1. MgRhGaZn (space group F-43m): ML-r2SCAN G 31.7 GPa
2. Bi<sub>2</sub>OF<sub>4</sub> (space group R-3m): ML-r2SCAN ε(0) 37.3